# Predictions of a model fitted to DFT for real and hypothetical materials (not simulated directly)

ML-r²SCAN with HSE06 band edges predicts that N on Al's site in InAl3N4 [Cm] (remark: further charges may be stable) has a (0/1+) level relative to the valence band maximum of 1.59 eV.

ML-HSE06 predicts that Ce on Pu's site in Na4CePu3S8 [R-3m] (remark: further charges may be stable) has a (0/1+) level relative to the valence band maximum of 0.96 eV.